Calculated results with some random noise added

A defect pair of W at the Hf position and Sc at the Hf position in m-hafnium oxide was studied in approximate HSE06, where its binding energy (positive if they attract) (Sc_Hf(-1) + W_Hf(-1) → Sc_Hf–W_Hf(-2)) equals 0.1 eV.

Within approximate HSE06, a defect pair of In at the Ga position and Ge at the Ga position in beta-gallium oxide [No. 12] is found to have a binding energy (positive if they attract) (Fermi level at mid-gap) of -0.34 eV.

Within approximate HSE06, Ge on Si's site next to interstitial H in β-Si3N4 [P63/m] is found to have a binding energy (positive if they attract) (between neutral defects) of 0.83 eV.

Within approximate HSE06, a defect pair of Zn at the In position and Zn at the In position in cubic indium phosphide [No. 216] (remark: the host may rearrange around Zn_In–Zn_In(0)) is found to have a binding energy (positive if they attract) (Fermi level at the valence band's top) of -0.09 eV.

N on Ge's site next to a vacancy of Ge in diamond-cubic Ge [Fd-3m] was studied in approximate HSE06, where its binding energy (positive if they attract) (N_Ge(0) + v_Ge(-2) → N_Ge–v_Ge(-2)) equals 1.58 eV.

A defect pair of Al at the Sn position and Al at the Sn position in rutile tin dioxide was studied in approximate HSE06, where its binding energy (positive if they attract) (Al_Sn(-1) + Al_Sn(0) → Al_Sn–Al_Sn(-1)) equals 0.32 eV.

Within approximate HSE06, a defect pair of Zn at the Ga position and As at the N position in wurtzite gallium nitride (remark: As_N–Zn_Ga can rearrange into a lower defect) is found to have a binding energy (positive if they attract) (As_N(+1) + Zn_Ga(0) → As_N–Zn_Ga(+1)) of 1.38 eV.

P on Si's site next to interstitial F in 4H-SiC [P63mc] was studied in approximate HSE06, where its binding energy (positive if they attract) (P_Si(+1) + F_i(+1) → P_Si–F_i(+2)) equals -0.28 eV.

Within approximate HSE06, a defect pair of Sn at the In position and Sn at the In position in bixbyite indium oxide [No. 206] is found to have a binding energy (positive if they attract) (Fermi level at mid-gap) of -0.39 eV.

Within approximate HSE06, a defect pair of Sr at the La position and F at the O position in A-lanthanum oxide (remark: the host may rearrange around Sr_La(+1)) is found to have a binding energy (positive if they attract) (Fermi level at the host's own trapped hole's level) of 0.05 eV.

Within approximate HSE06, a vacancy of Al next to interstitial H in wurtzite AlN [P63mc] (remark: v_Al can rearrange into a lower defect) is found to have a binding energy (positive if they attract) (v_Al(-3) + H_i(+1) → v_Al–H_i(-2)) of 4.86 eV.

A defect pair of a vacancy on the N sublattice and Al at the B position in hexagonal boron nitride was studied in approximate HSE06 (remark: Al_B–v_N(-1) has rearranged away from the named sites; some electrons of Al_B(-2) may be the host's own), where its binding energy (positive if they attract) (Fermi level at the conduction band's bottom) equals 2.43 eV.

Within approximate HSE06, a defect pair of F at the O position and F at the O position in cubic yttrium oxide is found to have a binding energy (positive if they attract) (F_O(0) + F_O(0) → F_O–F_O(0)) of 0.53 eV.

Within approximate HSE06, Zn on Si's site next to interstitial Li in diamond cubic Si [Fd-3m] is found to have a binding energy (positive if they attract) (Fermi level at mid-gap) of 1.45 eV.

Within approximate HSE06, a defect pair of Y at the Zr position and Al at the Zr position in ordered Hf$_{0.5}$Zr$_{0.5}$O$_2$ [No. 7] (compositionally ordered alloy) is found to have a binding energy (positive if they attract) (between neutral defects) of 1.3 eV.

Within approximate HSE06, a defect pair of Y at the Al position and Y at the Al position in α-alumina is found to have a binding energy (positive if they attract) (between neutral defects) of -0.35 eV.

A defect pair of Y at the Hf position and Al at the Si position in HfSiO$_4$ (hafnium silicate) [No. 141] was studied in approximate HSE06, where its binding energy (positive if they attract) (between neutral defects) equals 0.12 eV.

Ca on Zr's site next to Nb on Zr's site in monoclinic ZrO2 [P21/c] was studied in approximate HSE06, where its binding energy (positive if they attract) (Ca_Zr(-2) + Nb_Zr(+1) → Ca_Zr–Nb_Zr(-1)) equals 0.48 eV.

A defect pair of a vacancy on the O sublattice and Sn at the Zn position in wurtzite zinc oxide [No. 186] was studied in approximate HSE06, where its binding energy (positive if they attract) (Sn_Zn(+2) + v_O(0) → Sn_Zn–v_O(+2)) equals 0.94 eV.

Mg on C's site next to S on C's site in C [Fd-3m] was studied in approximate HSE06, where its binding energy (positive if they attract) (Mg_C(-2) + S_C(0) → Mg_C–S_C(-2)) equals 2.12 eV.

A defect pair of Sn at the Si position and P at the Si position in alpha-quartz silica was studied in approximate HSE06, where its binding energy (positive if they attract) (between neutral defects) equals 1.72 eV.

A defect pair of a vacancy on the P sublattice and S at the P position in cubic gallium phosphide was studied in approximate HSE06 (remark: the host may rearrange around S_P–v_P(0); S_P–v_P can rearrange into a lower defect; v_P can rearrange into a lower defect), where its binding energy (positive if they attract) (S_P(+1) + v_P(-1) → S_P–v_P(0)) equals 1.1 eV.

A defect pair of a vacancy on the Sb sublattice and Te at the Sb position in zinc-blende gallium antimonide [No. 216] was studied in approximate HSE06 (remark: Te_Sb–v_Sb(0) can rearrange into a lower defect; the host may rearrange around Te_Sb–v_Sb(0); Te_Sb–v_Sb can rearrange into a lower defect; v_Sb can rearrange into a lower defect), where its binding energy (positive if they attract) (between neutral defects) equals 0.9 eV.

Within approximate HSE06, a defect pair of a vacancy on the O sublattice and F at the O position in alpha-tin monoxide [No. 129] is found to have a binding energy (positive if they attract) (Fermi level at mid-gap) of -0.06 eV.